Machine-learning estimates, not calculations

Cmcm BaPd(111) on P42/mnm IrO2(110) was studied in surrogate r2SCAN+rVV10, where its work of separation equals 2.6 J/m².
cubic Mg2Ge(111) with an orthorhombic Nb2B3(010) overlayer was studied in surrogate r2SCAN+rVV10 (remark: this method failed a lab check: work of separation), where its work of separation equals 2.1 J/m².
Within surrogate r2SCAN+rVV10, hexagonal MoS2(0001) with a trigonal HfS2(0001) overlayer is found to have a work of separation of 0.3 J/m².
cubic HfB12(110) with a cubic HoHg(110) overlayer was studied in surrogate r2SCAN+rVV10, where its work of separation equals 3.5 J/m².
monoclinic NbSe3(001) with a cubic Cr(110) overlayer was studied in surrogate r2SCAN+rVV10, where its work of separation equals 2.5 J/m².
Within surrogate r2SCAN+rVV10, cubic Ac(110) with a tetragonal CuAu(110) overlayer is found to have a work of separation of 2.6 J/m².
Within surrogate r2SCAN+rVV10, cubic InSb(111)A with a hexagonal ZrB2(10-11) overlayer (remark: this method failed a lab check: work of separation) is found to have a work of separation of 1.7 J/m².
hexagonal Hf(0001) with a cubic HfW2(111) overlayer was studied in surrogate r2SCAN+rVV10, where its work of separation equals 6.2 J/m².
Within surrogate r2SCAN+rVV10, P41212 Ti5Si4(101) on Pm-3m ZrRu(110) is found to have a work of separation of 3.7 J/m².
Within surrogate r2SCAN+rVV10, tetragonal Ag2ZnSnS4(001) with a cubic HfW2(100) overlayer (remark: this method failed a lab check: work of separation) is found to have a work of separation of 3.6 J/m².
orthorhombic ScGe(001) with a cubic VTc(111) overlayer was studied in surrogate r2SCAN+rVV10, where its work of separation equals 3.7 J/m².
Within surrogate r2SCAN+rVV10, cubic NaBr(110) with a SiO2(100) [P41212] overlayer is found to have a work of separation of 1.4 J/m².
Within surrogate r2SCAN+rVV10, Ba(110) on a rock salt-structured HfN(110) substrate (remark: this method has passed no lab check, and failed one on pairs that react) is found to have a work of separation of 2.1 J/m².
monoclinic HfO2(111) with a hexagonal CdS(11-20) overlayer was studied in surrogate r2SCAN+rVV10, where its work of separation equals 0.6 J/m².
Within surrogate r2SCAN+rVV10, monoclinic HfZrO4(001) [ferroelectric hafnia (100)] with a cubic Na(110) overlayer (remark: this method failed a lab check: work of separation) is found to have a work of separation of 1 J/m².
Within surrogate r2SCAN+rVV10, cubic CdSe(110) with a tetragonal BaHfN2(001) overlayer is found to have a work of separation of 0.8 J/m².
Within surrogate r2SCAN+rVV10, AgMg(110) on an YB-ended aluminium diboride-structured YB2(11−21) substrate (remark: this method has passed no lab check, and failed one on pairs that react) is found to have a work of separation of 1.9 J/m².
cubic Lu2Ti2O7(110) with a hexagonal Ti3Se4(10-10) overlayer was studied in surrogate r2SCAN+rVV10 (remark: this method failed a lab check: work of separation), where its work of separation equals 1.6 J/m².
cubic SrZrO3(100) with a cubic TiN(100) overlayer was studied in surrogate r2SCAN+rVV10 (remark: this method failed a lab check: work of separation), where its work of separation equals 2.2 J/m².
P63/mmc Os(10-10) on Fm-3m PbTe(110) was studied in surrogate r2SCAN+rVV10 (remark: this method failed a lab check: work of separation), where its work of separation equals 1.8 J/m².
Within surrogate r2SCAN+rVV10, CuAu(101) on a Mo-ended CuAl2-structured Mo2B(001) substrate (remark: this method has passed no lab check, and failed one on pairs that react) is found to have a work of separation of 3.8 J/m².
orthorhombic PtF4(100) with a tetragonal NbPd3(112) overlayer was studied in surrogate r2SCAN+rVV10 (remark: this method failed a lab check: work of separation), where its work of separation equals 2.8 J/m².
P-3m1 HfTe2(0001) on I4/mmm Y2BiO2(101) was studied in surrogate r2SCAN+rVV10, where its work of separation equals 0.8 J/m².
rhombohedral SnSb2Te4(0001) with a tetragonal TiH2(101) overlayer was studied in surrogate r2SCAN+rVV10 (remark: this method failed a lab check: work of separation), where its work of separation equals 0.6 J/m².
Within surrogate r2SCAN+rVV10, tetragonal CuBSe2(110) with a tetragonal Ti5Te4(110) overlayer (remark: this method failed a lab check: work of separation) is found to have a work of separation of 0.3 J/m².
Within surrogate r2SCAN+rVV10, tetragonal AlInP2(100) [zincblende (110)] with a tetragonal CoF2(100) overlayer is found to have a work of separation of 1.5 J/m².
Within surrogate r2SCAN+rVV10, trigonal Ti2O(0001) with a cubic YPt2(111) overlayer is found to have a work of separation of 5 J/m².
Within surrogate r2SCAN+rVV10, orthorhombic ZrSi2(021) with an orthorhombic TiB(001) overlayer is found to have a work of separation of 3.3 J/m².
Within surrogate r2SCAN+rVV10, cubic ZrIr3(100) with a hexagonal WB2(0001) overlayer is found to have a work of separation of 6.3 J/m².
Within surrogate r2SCAN+rVV10, orthorhombic YCuS2(100) with an orthorhombic ZnCl2(110) overlayer is found to have a work of separation of 0.7 J/m².
Within surrogate r2SCAN+rVV10, tetragonal Ag2ZnSnS4(110) with a tetragonal ZnAl2Te4(100) overlayer is found to have a work of separation of 0.5 J/m².
Within surrogate r2SCAN+rVV10, rhombohedral Al6Ge5(10-11) with a tetragonal RbAgO(101) overlayer is found to have a work of separation of 0.8 J/m².